# Machine-learning estimates for possibly hypothetical materials (not simulated directly)

ML-DFT-r2SCAN gives Ag5VCrBi (Pmm2, #25) a bulk elastic modulus of 89 GPa.
ML-DFT-r2SCAN predicts that Zr2Be5B4 (Fmmm, #69) has a bulk elastic modulus of 168 GPa.
ML-DFT-r2SCAN gives Ca2HgGa (Imm2, #44) a bulk elastic modulus of 40.6 GPa.
ML-DFT-r2SCAN gives GaPd2Ge2 (P4/nmm, #129) a bulk elastic modulus of 113 GPa.